Machine-learning estimates, not calculations

compound, theory, remark, interfacial work of separation [J/m^2]
Fm-3m DyH2(111) on I4/m Nb5Te4(110), estimated r²SCAN+rVV10, -, 1.2
CuAu3(100)/WSe2(0001) stack, estimated r²SCAN+rVV10, this method failed a lab check: work of separation, 0.9
P42/mnm V8N(100) on Fm-3m Ni(111), estimated r²SCAN+rVV10, -, 5.4
LaZn(110)/MgSiN2(010) stack, estimated r²SCAN+rVV10, this method failed a lab check: work of separation, 1.7
CoSi(110)/La2Zr2O7(110) stack, estimated r²SCAN+rVV10, this method failed a lab check: work of separation, 1.1
Dy(0001)/CaZn2P2(0001) stack, estimated r²SCAN+rVV10, this method failed a lab check: work of separation, 2.2
Ta2Te3(20-1)/BaTe(100) stack, estimated r²SCAN+rVV10, this method failed a lab check: work of separation, 0.4
Fm-3m PrH2(111) on I-42d AgInS2(101), estimated r²SCAN+rVV10, this method failed a lab check: work of separation, 1.5
P4/mmm TiAl(101) on P4/mbm Ta3B2(110), estimated r²SCAN+rVV10, -, 4.9
SrRuO3(010)/TiGa3(001) stack, estimated r²SCAN+rVV10, -, 3.9
Ir(111) on top of rock salt-structured NbC(110), estimated r²SCAN+rVV10, "this method has passed no lab check, and failed one on pairs that react", 4.9
Hf(0001) on SnO2(110) (rutile structure), estimated r²SCAN+rVV10, this method failed a lab check: a work of adhesion's change between two substrates, 4.7
Sc(0001) on TiSi(210) (FeB structure), estimated r²SCAN+rVV10, "this method has passed no lab check, and failed one on pairs that react", 3
Na(111)/Mn5Ge3(10-10) stack, estimated r²SCAN+rVV10, -, 1.2
TaGe2(10-10)/NbGa3(101) stack, estimated r²SCAN+rVV10, -, 3
TiC(100)/ZnF2(100) stack, estimated r²SCAN+rVV10, this method failed a lab check: work of separation, 1.4
Na(110)/Zr3GeO8(001) stack, estimated r²SCAN+rVV10, this method failed a lab check: work of separation, 1.6
ZrTe2(0001)/Na(111) stack, estimated r²SCAN+rVV10, -, 0.9
In(001)/GdTaO4(001) stack, estimated r²SCAN+rVV10, this method failed a lab check: work of separation, 0.5
PtCoO2(11-20)/Re(10-10) stack, estimated r²SCAN+rVV10, -, 3.5
Ti6O(0001)/Cu3Al(100) stack, estimated r²SCAN+rVV10, -, 4
P3121 GaAsO4(01-12) on I-42m NiSi3P4(102), estimated r²SCAN+rVV10, -, 1
Al(111)/TlInTe2(100) stack, estimated r²SCAN+rVV10, this method failed a lab check: work of separation, 0.4
Pd(111) on top of CrB-structured YSi(111), estimated r²SCAN+rVV10, "this method has passed no lab check, and failed one on pairs that react", 3.7